formula; symmetry; theory; result
Ni2RhPaO6; Fm-3m; ML-r2SCAN shifted to the HSE06 gap; predicted absorption threshold measured from the band-gap energy 0.218 eV
C9H6O8Sr2; P-1; ML-r2SCAN+rVV10; hole DOS mass mdh 9.8 m_0